Surrogate-model predictions

According to ML-predicted r2SCAN+rVV10, cubic RbI(100) on a tetragonal AlGaAs₂(001) [zincblende (100)] substrate has an interface separation energy of 0.29 J m⁻².